ML-r2SCAN with HSE06's shift gives glassy Hf0.69Si0.21Al0.1O1.62N0.22 (remark: a learned potential made the glass; this method failed a lab check) an estimated Tauc band gap of 4.61 eV.

ML-r2SCAN with HSE06's shift predicts that glassy ZrO2-Bi2O3-TiO2 (22 mol% Bi2O3 and 12.2 mol% TiO2, balance ZrO2) (remark: a learned potential made the glass; this method failed a lab check) has an estimated Tauc band gap of 3.77 eV.

ML-r2SCAN with HSE06's shift predicts that amorphous Co60Si40 oxide (remark: a learned potential made the glass; this method failed a lab check) has an estimated Tauc band gap of 4.13 eV.

ML-r2SCAN with HSE06's shift predicts that glassy Si0.53Al0.47O1.31N0.31 (remark: a learned potential made the glass; this method failed a lab check) has an estimated Tauc band gap of 5.70 eV.

ML-r2SCAN with HSE06's shift gives amorphous Fe43Si33Sr24 oxide (remark: a learned potential made the glass; this method failed a lab check) an estimated Tauc band gap of 4.44 eV.

ML-r2SCAN with HSE06's shift predicts that glassy Ta2O5-ZrO2 (46 mol% Ta2O5, balance ZrO2) (remark: a learned potential made the glass; this method failed a lab check) has an estimated Tauc band gap of 4.74 eV.

ML-r2SCAN with HSE06's shift gives glassy Na2O/Al2O3-doped SiO2 (13.5 mol% Na2O and 9.2 mol% Al2O3) (remark: a learned potential made the glass; this method failed a lab check) an estimated Tauc band gap of 6.41 eV.

ML-r2SCAN with HSE06's shift gives glassy SiO2-WO3-CaO-MgO (16 mol% WO3, 12 mol% CaO and 11 mol% MgO, balance SiO2) (remark: a learned potential made the glass; this method failed a lab check) an estimated Tauc band gap of 4.76 eV.